Values estimated by a neural network for possibly hypothetical materials

According to ML-r2SCAN meta-GGA, Hf2Pd9V (P4/mmm, tetragonal) has an imaginary part of the interband dielectric function at 0.5 eV of 16.

According to ML-r2SCAN meta-GGA, Ir4Zr3 (R-3, rhombohedral) has an imaginary part of the interband dielectric function at 0.5 eV of 89.

According to ML-r2SCAN meta-GGA, GaRu2Zn (R3m, rhombohedral) has an imaginary part of the interband dielectric function at 0.5 eV of 37.

According to ML-r2SCAN meta-GGA, HfSbSn (P4/nmm, tetragonal) has an imaginary part of the interband dielectric function at 0.5 eV of 25.

At the ML-r2SCAN meta-GGA level, AlLaNPd (P4/nmm, tetragonal) shows an imaginary part of the interband dielectric function at 0.5 eV of 22.

At the ML-r2SCAN meta-GGA level, Ti4CuSi8Ni (R-3m) shows an imaginary part of the interband dielectric function at 0.5 eV of 52.

At the ML-r2SCAN meta-GGA level, MoPtSi (Pnma, orthorhombic) shows an imaginary part of the interband dielectric function at 0.5 eV of 49.

At the ML-r2SCAN meta-GGA level, GaIr3Rh2 (Cmmm, orthorhombic) shows an imaginary part of the interband dielectric function at 0.5 eV of 145.

According to ML-r2SCAN meta-GGA, CuReZr2 (P4/mmm, tetragonal) has an imaginary part of the interband dielectric function at 0.5 eV of 51.

At the ML-r2SCAN meta-GGA level, CuFe2InSc4 (R-3m, rhombohedral) shows an imaginary part of the interband dielectric function at 0.5 eV of 65.

At the ML-r2SCAN meta-GGA level, NiP2Sr2 (C2/m, monoclinic) shows an imaginary part of the interband dielectric function at 0.5 eV of 10.

At the ML-r2SCAN meta-GGA level, AuCe2Nb3SnZn5 (Cmcm, orthorhombic) shows an imaginary part of the interband dielectric function at 0.5 eV of 68.